Estimates for ideal, clean interfaces

Within surrogate r2SCAN+rVV10, MgAu (100)/Ba4As2O (101) (remark: this method failed a lab check: work of separation) is found to have a work of separation W_sep of 1.08 J m-2.

YPd3 (111)/SrPd2 (111) was studied in surrogate r2SCAN+rVV10, where its work of separation W_sep equals 2.68 J m-2.

CaCN2 (01-12)/Bi2O3 (010) was studied in surrogate r2SCAN+rVV10, where its work of separation W_sep equals 0.48 J m-2.

Within surrogate r2SCAN+rVV10, the LaGaO3 (100)/Ca (001) interface (remark: this method failed a lab check: a work of adhesion's change between two substrates) is found to have a work of separation W_sep of 2.18 J m-2.

Within surrogate r2SCAN+rVV10, PrMg2 (111)/Cu (100) is found to have a work of separation W_sep of 2.4 J m-2.

Re(0001) on B-ended YB2(0001) (aluminium diboride structure) was studied in surrogate r2SCAN+rVV10 (remark: this method has passed no lab check, and failed one on pairs that react), where its work of separation W_sep equals 6.2 J m-2.

Within surrogate r2SCAN+rVV10, TiCoSb (110)/Sr2SnS4 (100) is found to have a work of separation W_sep of 1.12 J m-2.

the Nb-terminated Nb2AlC (0001)/Cu (111) interface was studied in surrogate r2SCAN+rVV10 (remark: this method has passed no lab check, and failed one on pairs that react), where its work of separation W_sep equals 4.28 J m-2.

Pd2Ge (11-21)/CuAu3 (111) was studied in surrogate r2SCAN+rVV10, where its work of separation W_sep equals 2.41 J m-2.

Pb (100)/RbLuO2 (0001) was studied in surrogate r2SCAN+rVV10 (remark: this method failed a lab check: work of separation), where its work of separation W_sep equals 0.37 J m-2.

Within surrogate r2SCAN+rVV10, Cu (100)/FeCo (110) is found to have a work of separation W_sep of 3.56 J m-2.

LaZn5 (10-10)/TaRu (110) was studied in surrogate r2SCAN+rVV10, where its work of separation W_sep equals 3.37 J m-2.

Ba3As2O8 (0001)/BaZnO2 (0001) was studied in surrogate r2SCAN+rVV10, where its work of separation W_sep equals 1.12 J m-2.

Within surrogate r2SCAN+rVV10, Pm-3m TiIr3(100) on R-3m B6O(0001) (remark: this method failed a lab check: work of separation) is found to have a work of separation W_sep of 4.57 J m-2.

P6/mmm TiB2(0001) on Fm-3m Rh2P(111) was studied in surrogate r2SCAN+rVV10, where its work of separation W_sep equals 4.74 J m-2.

LiZn (110)/Na (100) was studied in surrogate r2SCAN+rVV10, where its work of separation W_sep equals 0.84 J m-2.

Within surrogate r2SCAN+rVV10, the NbC (110)/Al (001) interface (remark: this method has passed no lab check, and failed one on pairs that react) is found to have a work of separation W_sep of 3.35 J m-2.

HoS (100)/V3B2 (201) was studied in surrogate r2SCAN+rVV10, where its work of separation W_sep equals 2.26 J m-2.

Within surrogate r2SCAN+rVV10, CaMg2As2 (10-11)/cubic CdS (100) is found to have a work of separation W_sep of 0.9 J m-2.

SrPd2 (100)/SrHfO3 (001) was studied in surrogate r2SCAN+rVV10 (remark: this method failed a lab check: work of separation), where its work of separation W_sep equals 1.49 J m-2.

Within surrogate r2SCAN+rVV10, Ni3Si (100)/Mo2C (111) is found to have a work of separation W_sep of 4.72 J m-2.

P-31m Ta2N(0001) on Im-3m Nb(111) was studied in surrogate r2SCAN+rVV10, where its work of separation W_sep equals 4.47 J m-2.

Within surrogate r2SCAN+rVV10, P4/mmm PdHg(101) on P63/mmc Ru(10-11) is found to have a work of separation W_sep of 3.32 J m-2.

Within surrogate r2SCAN+rVV10, hexagonal NbN (10-10)/Ti5Si3 (10-10) is found to have a work of separation W_sep of 4.13 J m-2.

Nb5Te4 (110)/ZrSi (010) was studied in surrogate r2SCAN+rVV10, where its work of separation W_sep equals 1.24 J m-2.

Pt3Si (11-1)/AgScO2 (0001) was studied in surrogate r2SCAN+rVV10 (remark: this method failed a lab check: work of separation), where its work of separation W_sep equals 1.98 J m-2.

Within surrogate r2SCAN+rVV10, I4/mmm In(101) on P3121 BaZnO2(01-12) (remark: this method failed a lab check: work of separation) is found to have a work of separation W_sep of 0.88 J m-2.

IrSi (011)/Zr2Se (100) was studied in surrogate r2SCAN+rVV10, where its work of separation W_sep equals 2.2 J m-2.

NaScO2 (0001)/BaBiO3 (001) was studied in surrogate r2SCAN+rVV10, where its work of separation W_sep equals 1.43 J m-2.

Within surrogate r2SCAN+rVV10, BaBiO3 (10-1)/c-BN (110) is found to have a work of separation W_sep of 1.94 J m-2.

Li(110) on Al2O3(0001) (corundum structure) was studied in surrogate r2SCAN+rVV10 (remark: this method failed a lab check: a work of adhesion's change between two substrates), where its work of separation W_sep equals 1.96 J m-2.

SrMg (110)/RuIn3 (101) was studied in surrogate r2SCAN+rVV10 (remark: this method failed a lab check: work of separation), where its work of separation W_sep equals 1.74 J m-2.